formula & space group & case & theory & WF [eV] \\
\hline
Sc$_2$ZnZr & P4/mmm, tetragonal & (101) facet & ML-r2SCAN & 3.43 \\
PdCu$_4$Ga & P-3m1, trigonal & (0001) facet & ML-r2SCAN & 4.61 \\
Ti$_2$PtGa & Cmmm, orthorhombic & (010) facet & ML-r2SCAN & 4.28 \\
Y$_3$Ru$_2$In & P4/mmm, tetragonal & (110) facet & ML-r2SCAN & 3.62 \\